According to ML-r2SCAN+rVV10, SrAg3BiAsAu4 in Amm2 has a rms Fermi velocity of 6.69 ×10⁵ m/s.
At the ML-DFT (r2SCAN) level, OsTb3 in Pnma shows a rms Fermi velocity of 2.47 ×10⁵ m/s.
At the ML-DFT (r2SCAN) level, Rh5VIn6 in Cmmm shows a rms Fermi velocity of 4.10 ×10⁵ m/s.
According to ML-DFT (r2SCAN), Ir6Mg2P5 in I4/mmm has a rms Fermi velocity of 4.84 ×10⁵ m/s.
According to ML-DFT (r2SCAN), Fe4TaTi5 in P4/mmm has a rms Fermi velocity of 3.89 ×10⁵ m/s.
At the ML-DFT (r2SCAN) level, Zn2ZrGe in Cmcm shows a rms Fermi velocity of 5.58 ×10⁵ m/s.
At the ML-DFT (r2SCAN) level, AlZn2La3 in Cmmm shows a rms Fermi velocity of 3.27 ×10⁵ m/s.
According to ML-DFT (r2SCAN), Y4Mg5Ni2 in P2/m has a rms Fermi velocity of 3.49 ×10⁵ m/s.
At the ML-DFT (r2SCAN) level, ScCoCu4 in Cmcm shows a rms Fermi velocity of 3.87 ×10⁵ m/s.
At the ML-DFT (r2SCAN) level, Os2Ir3Fe3Cr3Nb4Sm in F-43m shows a rms Fermi velocity of 2.04 ×10⁵ m/s.
According to ML-DFT (r2SCAN), Ru6Ag4YSr in Cmcm has a rms Fermi velocity of 3.72 ×10⁵ m/s.
At the ML-DFT (r2SCAN) level, Re3Dy2B6 in C2/c shows a rms Fermi velocity of 2.42 ×10⁵ m/s.
At the ML-DFT (r2SCAN) level, TiBa3Ga4 in P4/mmm shows a rms Fermi velocity of 4.53 ×10⁵ m/s.
At the ML-DFT (r2SCAN) level, Ca2Cu3AgGe4 in P-4m2 shows a rms Fermi velocity of 7.81 ×10⁵ m/s.
At the ML-DFT (r2SCAN) level, Ni17YLa in R3m shows a rms Fermi velocity of 2.06 ×10⁵ m/s.
According to ML-DFT (r2SCAN), LaSm3Co in Cm has a rms Fermi velocity of 1.85 ×10⁵ m/s.
At the ML-DFT (r2SCAN) level, SnNi6Mn12 in Im-3 shows a rms Fermi velocity of 1.96 ×10⁵ m/s.
According to ML-DFT (r2SCAN), ZnAuSr3 in P21/m has a rms Fermi velocity of 3.66 ×10⁵ m/s.
According to ML-DFT (r2SCAN), Au5Pd18Zn12Zr3 in Immm has a rms Fermi velocity of 5.18 ×10⁵ m/s.
At the ML-DFT (r2SCAN) level, RhMg3Y in P21/m shows a rms Fermi velocity of 4.94 ×10⁵ m/s.
At the ML-DFT (r2SCAN) level, Pt2YSbSi in P4/nmm shows a rms Fermi velocity of 6.39 ×10⁵ m/s.
According to ML-DFT (r2SCAN), InPt4Tb in F-43m has a rms Fermi velocity of 4.04 ×10⁵ m/s.
At the ML-DFT (r2SCAN) level, BMgAl in Pnma shows a rms Fermi velocity of 6.81 ×10⁵ m/s.
At the ML-DFT (r2SCAN) level, Sc5Ni6Ir6Pd5 in I-4 shows a rms Fermi velocity of 2.29 ×10⁵ m/s.
According to ML-DFT (r2SCAN), Rh4In2Ca2B in I4/mmm has a rms Fermi velocity of 5.40 ×10⁵ m/s.
At the ML-DFT (r2SCAN) level, Al4Zn2Ti3 in C2/m shows a rms Fermi velocity of 3.84 ×10⁵ m/s.
At the ML-r2SCAN+rVV10 level, Sr2RuBiAs in P21/m shows a rms Fermi velocity of 3.82 ×10⁵ m/s.
At the ML-r2SCAN+rVV10 level, Sn2Y6GeTe3 in C2/m shows a rms Fermi velocity of 5.57 ×10⁵ m/s.
According to ML-DFT (r2SCAN), Pd6Mo5Ge in Immm has a rms Fermi velocity of 3.56 ×10⁵ m/s.
According to ML-DFT (r2SCAN), CaGe2Zn in P4/nmm has a rms Fermi velocity of 8.5 ×10⁵ m/s.
At the ML-DFT (r2SCAN) level, AuRh3FeIn2Zn in P3m1 shows a rms Fermi velocity of 4.66 ×10⁵ m/s.
According to ML-DFT (r2SCAN), Y6C2Te3N in I4mm has a rms Fermi velocity of 5.07 ×10⁵ m/s.